Machine-learning estimates for materials that may not exist (not calculations):

When an Al(111) coating on ZnO(11−20) is calculated with ML-r²SCAN+rVV10 with HSE06 band edges, the Ec − EF at the interface is -0.31 eV.

When BiCa6O8 (Fm-3m) is calculated with ML-DFT (r2SCAN), the bulk modulus B0 is 103 GPa.

When monoclinic AuZn2Ga (P21/m) is calculated with ML-DFT (r2SCAN), the E_form is -0.10 eV per atom.

We ran ML-r²SCAN+U on orthorhombic CsZr2Ni3F15 (Pccn) (at 300 K) and found that its lattice thermal conductivity κl in the absence of isotopic disorder is 1.65 W/(m·K).

We ran ML-r²SCAN+rVV10 with HSE06 band edges on BaCu2Se2(101) deposited on SrCa2As2(0001) (P-3m1) and found that its valence band offset of BaCu2Se2 with respect to SrCa2As2 is -0.16 eV.

When CoNbO3Cl (P42nm) is calculated with ML-DFT (r2SCAN), the estimated bandgap is 1.45 eV.

We ran ML-r²SCAN+U on triclinic CaY15In15SiO48 (P1) and found that its E_form is -2.92 eV per atom.

We ran ML-DFT (r2SCAN) on NaAsSeO6 (P-31c) and found that its κL (avg., isotopically pure, 300 K, r2SCAN-BTE) is 12.8 W/(m·K).

When amorphous Fe87B8Si5 is calculated with ML-DFT (r2SCAN) (remark: a learned potential made the glass; the modulus is about 15% above a fully relaxed glass's), the Young modulus is 154 GPa.

We ran ML-r²SCAN+rVV10 on monolayer Bi2Se3 on Au(111) and found that its energy per unit area to separate the interface into unrelaxed slabs is 0.64 J m⁻².

We ran ML-r²SCAN+rVV10 on Ti(0001) on Li-ended LiAlO2(101) (γ-LiAlO2 structure) (remark: this method failed a lab check) and found that its interfacial work of separation is 1.61 J m⁻².

When the Sr_Br–Br_Sr double antisite in orthorhombic SrBiO2Br (Cmcm) (charge: 0) is calculated with ML-DFT (r2SCAN), the antisite pair formation energy (nearby sites) is 5.33 eV.

When 4H-SiC(0001) contacted by PdAs2 is calculated with ML-r²SCAN with HSE06 band edges (remark: this method failed a lab check), the Ec − EF at the interface is 1.20 eV.

When hexagonal Tl3AsSeS3 (P63) is calculated with ML-r²SCAN+rVV10, the ε(0) is 16.3.

When Mg incorporated on the Sb sublattice (Mg_Sb) in hexagonal Ba3Sr3Sb2N2 (P63/mmc) (in the growth that favours it most) is calculated with ML-r²SCAN+rVV10 with HSE06 band edges (remark: further charges may be stable), the midgap formation energy is 2.02 eV.

We ran ML-DFT (r2SCAN) on Y5Sn3 on InGaAs2(001) and found that its interfacial energy γ is -1.13 J m⁻².

When the (101) face of tetragonal LiSmIn6 (P4/mmm) is calculated with ML-DFT (r2SCAN), the vacuum work function is 3.89 eV.

We ran ML-r²SCAN+rVV10 on monoclinic antimony(V) selenide (Sb2Se5) (C2/m) and found that its E_form is -0.16 eV per atom.

When monoclinic BeZn2Se3 (Cc) is calculated with ML-DFT (r2SCAN), the electronic contribution to the dielectric constant from r2SCAN is 6.16.

When orthorhombic MgAl2Te4 (Aem2) is calculated with ML-HSEsol, the ε∞ is 6.30.

When hexagonal PdZnAu2 (P6/mmm) is calculated with ML-DFT (r2SCAN), the plasma frequency is 6.75 eV.

When Ta2C(0001)/Sr3V2O8(0001) is calculated with ML-r²SCAN+rVV10 (remark: this method failed a lab check), the interfacial work of separation is 1.29 J m⁻².

When K2AlF5 (Cmcm) is calculated with ML-r²SCAN0 (remark: without LO-TO splitting), the top zone-centre optical mode is 704 cm^-1.

We ran ML-r²SCAN+rVV10 on WS2 monolayer contacted by Rh(111) and found that its energy per unit area to separate the interface into unrelaxed slabs is 1.45 J m⁻².